Estimates from a network trained on simulations for known or invented materials

With ML-r2SCAN+U, we obtain for Fe1 Rh1 Se6 Sr3 (R-3c) an electron effective mass of 6 electron masses.